Rough figures, taken from calculations and perturbed at random.

The table lists the approximate r2SCAN meta-GGA ΔG_seg (bulk → GB) for the Al(Ba) alloy at 450 K as about -2.37 eV.
The approximate r2SCAN+rVV10 with HSE06 band edges prediction for the valence band discontinuity ΔEv (positive if higher in the bottom layer) of ZrS₂/ZrSSe bilayer (remark: this method failed a lab check: barrier for holes) is 0.54 eV.
Within the approximate HSE06 + spin-orbit coupling approximation, the conduction band discontinuity ΔEc (positive if higher in the second layer) for the ZnₓMg₁₋ₓS (x = 0.625)–AlP heterointerface grown on AlP(110) (remark: this method failed a lab check: barrier for electrons) takes the value -0.2 eV.
We report the approximate HSE06 hybrid DFT complex binding energy (isolated defects minus complex) for (Al_Si–Cuᵢ)⁰ from Al_Si⁻ + Cuᵢ⁺ for Al on Si's site next to interstitial Cu in α-quartz SiO2 (P3221) as about 2.0 eV.
In approximate HSE06 hybrid DFT, the complex binding energy (isolated defects minus complex) for neutral defects associated with a scandium atom occupying a silicon lattice site neighboring a fluorine atom occupying a carbon lattice site in 4H-SiC is about 4.64 eV.
Note that the approximate HSE06 hybrid DFT (0/+) thermodynamic transition level above the valence band edge for Ca on Ga's site next to a vacancy of Ga in wurtzite GaN (P63mc) (remark: Ca_Ga–v_Ga(+1) can rearrange into a lower defect; the host may rearrange around Ca_Ga–v_Ga(+1); the host may rearrange around Ca_Ga–v_Ga(0); Ca_Ga–v_Ga can rearrange into a lower defect) is 0.57 eV.
Note that the approximate r2SCAN+rVV10 with HSE06 band edges conduction band discontinuity ΔEc (positive if higher in the top layer) for GeI₂/HfSe₃ bilayer is about 1.02 eV.
For TiN(001)/CaO(001) (remark: this method failed a lab check: a work of adhesion's change between two substrates), the work of separation (WoS) expected from approximate r2SCAN+rVV10 is 0.3 J/m2.
Approximate r2SCAN+rVV10 with HSE06 band edges conduction band discontinuity ΔEc (positive if higher in the top layer) for LaOI/In2Se3-tet bilayer: about 1.24 eV.
The segregation energy at the most favourable site that approximate r2SCAN meta-GGA assigns to Ga in Al at 450 K is about -0.43 eV.
The approximate HSE06 hybrid DFT value of the complex binding energy (isolated defects minus complex) for (Hf_Ga–S_O)³⁺ from Hf_Ga⁺ + S_O²⁺ for a sulfur atom occupying an oxygen lattice site neighboring a hafnium atom occupying a gallium lattice site in β-Ga₂O₃ is about -0.8 eV.
The complex binding energy (isolated defects minus complex) for (Si_B–Vac_N)⁰ from Si_B⁰ + Vac_N⁰ obtained with approximate r2SCAN meta-GGA for Si on B's site next to a vacancy of N in h-BN (P63/mmc) (remark: Si_B–v_N(0) has rearranged away from the named sites) is about 4.22 eV.
